Estimates for ideal, clean interfaces

[ML-r²SCAN+rVV10] tetragonal FePd(001) on top of orthorhombic PtGeSe(100) (remark: this method failed a lab check: work of separation): work of separation = 2.99 J/m²
[ML-r²SCAN+rVV10] cubic ZrMo2(110) on top of tetragonal CuAlS2(110) (remark: this method failed a lab check: work of separation): work of separation = 2.65 J/m²
[ML-r²SCAN+rVV10] monoclinic CoGe(100) on top of cubic NbRuSb(110) (remark: this method failed a lab check: work of separation): work of separation = 3 J/m²
[ML-r²SCAN+rVV10] P63/mmc Cd(10-10) on I-42d AgGaS2(103) (remark: this method failed a lab check: work of separation): work of separation = 0.9 J/m²
[ML-r²SCAN+rVV10] Cu(111) on VSi2(0001) (C40 structure) (remark: this method has passed no lab check, and failed one on pairs that react): work of separation = 3.22 J/m²
[ML-r²SCAN+rVV10] tetragonal MgSiAs2(101) on top of cubic GeTe(100): work of separation = 0.81 J/m²
[ML-r²SCAN+rVV10] Pm-3m MgAg(100) on Fm-3m Co2MnSi(111): work of separation = 2.96 J/m²
[ML-r²SCAN+rVV10] orthorhombic Sr2PdO3(101) on top of rhombohedral BaGeF6(01-12): work of separation = 0.66 J/m²